All results below come from a machine-learned surrogate that estimates what the named method would give; none is a calculation or measurement. Some random noise has been added.

Checked the estimated hybrid DFT (HSE06) E_bind (neutral defects, positive if bound) for a Nb–Si defect pair (Nb_i–Si_Zr) in baddeleyite (zirconium(IV) oxide) and got 2.9 eV.
The table lists the estimated hybrid DFT (HSE06) pair binding energy (neutral charge states, negative if unbound) for a pair of adjacent defects in 1L-MoSe2 comprising bromine at a site normally held by Se and a single aluminum adatom as 2.8 eV.
Going by estimated hybrid DFT (HSE06), the total binding energy (fully separated minus clustered, neutral charge states throughout) for the BeSe3V complex in diamond cubic elemental silicon (Fd-3m) should be 9.68 eV.
Our estimated hybrid DFT (HSE06) estimate of the pairing energy (neutral pair from neutral constituents, isolated defects minus complex) for the V_Si–As_Ge center in zinc-blende SiGe (No. 216, an ordered alloy) is 1.9 eV.
We consider a S–Se defect pair (S_i–Se_O) in wurtzite zinc monoxide (P63mc, No. 186), for which the estimated hybrid DFT (HSE06) pair binding energy for neutral pair from neutral constituents (energy released on pairing) is -0.3 eV.
